Rough figures, taken from calculations and perturbed at random

A Cl_O substitution next to the aluminum vacancy in alpha-Al2O3 in R-3c was studied in approximate HSE06 (remark: Cl_O–v_Al can rearrange into a lower defect; v_Al can rearrange into a lower defect), where its binding energy (positive if they attract) (Cl_O(+1) + v_Al(-1) → Cl_O–v_Al(0)) equals 3.28 eV.
A nearest-neighbor pair of Ti at a Hf site and Ba in place of one Hf atom in monoclinic HfO2 was studied in approximate HSE06, where its energy gain upon Ba_Hf(-2) + Ti_Hf(-1) → Ba_Hf–Ti_Hf(-3) equals 0.3 eV.
Within approximate HSE06, Be occupying one Ga site immediately neighbouring a single Si atom replacing Ga in wurtzite GaN is found to have a binding energy (positive if they attract) (between neutral defects) of 2.38 eV.
The Sc_Al substitutional defect immediately neighbouring C substituting for N in wurtzite AlN in P63mc was studied in approximate HSE06 (remark: C_N–Sc_Al(+4) may not be converged), where its +4/+3 charge-state transition energy above the VBM equals -0.23 eV.
Within approximate HSE06, C on O's site next to Sc on Hf's site in HfZrO4 in Pc (an ordered alloy) is found to have an energy released by the reaction C_O(-2) + Sc_Hf(-1) → C_O–Sc_Hf(-3) of -0.54 eV.
Within approximate HSE06, a N_O substitution beside Ga on the Zn site in crystalline InGaZnO4, with Ga and Zn ordered in rows is found to have an association energy for Ga_Zn(+1) + N_O(-1) → Ga_Zn–N_O(0) of 0.79 eV.
Within approximate HSE06, As on Si's site next to interstitial C in silicon is found to have a transition level above valence band (0/-1) of 0.79 eV.
Ti at a site normally held by Zr as a nearest neighbour of the F_i defect in monoclinic ZrO2 was studied in approximate HSE06 (remark: the host may rearrange around Ti_Zr–F_i(0); Ti_Zr–F_i can rearrange into a lower defect), where its CBM-referenced depth of ε(0/-1) equals 4.16 eV.
N at a C site beside C on the Si site in 4H-SiC was studied in approximate HSE06, where its binding energy of the complex formed via C_Si(0) + N_C(+1) + 2 e⁻ → C_Si–N_C(-1) equals 1.46 eV.
Diffusing Pd interstitials carrying total charge +2 in rutile TiO2 was studied in approximate r2SCAN, where its migration barrier (along [0 0 1]) equals 0.79 eV.
Within approximate HSE06, a vacancy on the Ga site beside As on the Ga site in zinc-blende GaAs in F-43m (remark: As_Ga–v_Ga can rearrange into a lower defect) is found to have a transition level for 0/-1 relative to the VBM of 0.12 eV.
Within approximate r2SCAN, the interstitial F atom [+1] in Ga2O3 in C2/m (β-phase) (remark: The lowest form's or the saddle's largest moves, in the smaller cell and then in HSE06, add up to over 0.8 Å, so HSE06's value is less sure; At the highest saddle the closed shell isn't the lowest electronic state) is found to have a hopping barrier for long-range diffusion (along [0 1 0]) of 1.42 eV.
Ge migration by the interstitial mechanism in CdTe in F-43m (zinc-blende, charge +2) was studied in approximate HSE06, where its activation energy for migration (in all three dimensions) equals 0.76 eV.
Within approximate HSE06, P substituting for Te next to a missing Zn atom in zinc-blende ZnTe (remark: the host may rearrange around P_Te–v_Zn(+1); P_Te–v_Zn can rearrange into a lower defect) is found to have a thermodynamic +1/-1 level above the valence band of 0.44 eV.
Sn_Ga bound to a nearest-neighbour Ga vacancy with charge -2 in GaSb in F-43m (zinc-blende) was studied in approximate r2SCAN, where its migration barrier (in all three dimensions) equals 1.75 eV.
The +3 state of the La interstitial in ZrSiO4 in I41/amd (zircon-type) was studied in approximate r2SCAN (remark: In r2SCAN a form with the displaced host atom further from the guest, or the host further rearranged, lies up to 0.2 eV below the lowest compact form), where its diffusion barrier (along [0 0 1]) equals 1.88 eV.